Properties predicted by machine learning (not calculations):

Formula, Symmetry, Case, Functional, Remark, Result
"amorphous germanium-arsenic-sulfur (37 at.% Ge, 17 at.% As and 46 at.% S)", -, -, an ML model of a learned potential, -, density 3.5 g/cm³
Zn(0001) on HfO2(101) (tetragonal zirconia structure), -, -, ML-r2SCAN+rVV10 with HSE06 band edges, -, electron barrier 2.0 eV
rhombohedral Ca3 Co1 Li1 O6, "R3̄c, no. 167", -, ML-r²SCAN, -, hole mass 3.2 m_e
crystalline Mo₃AlC₄ electrode on amorphous Al₂O₃, -, -, ML-r²SCAN, a learned potential made the glass, unrelaxed work of separation 1.5 J/m²
orthorhombic Ca2 Cu3 Fe1 Pd13 Y1, "Fmmm, no. 69", -, ML-r²SCAN, -, plasma frequency 3.5 eV
YPO4, P21/c, at 300 K, ML-r²SCAN, -, isotopically pure lattice thermal conductivity 4 W/(m K)
RaYbMgNbO6, P422, Be on Yb's site, ML-HSE, further charges may be stable, transition level above valence band (+1/0) 0.8 eV
(101̄)-oriented triclinic Ca9 O16 Pd1 Sr2 Te1 surface, "P1, no. 1", from the bulk band edges, ML-HSE, -, ionization potential 4.8 eV
(221)-oriented cubic Ag3 Cu1 surface, "Pm3̄m, no. 221", -, ML-r²SCAN, -, work function 4.3 eV
bilayer of WTe₂, -, -, ML-r2SCAN+rVV10, this method failed a lab check, work of separation 0.34 J/m²
tetragonal Ge2 Rh2 Tm1, "I4/mmm, no. 139", -, ML-GGA-PBEsol, -, resistivity at 300 K 25 μΩ cm
cubic Al1 Hf3 O1, "Pm3̄m, no. 221", -, ML-GGA-PBEsol, -, estimated band gap 0.0 eV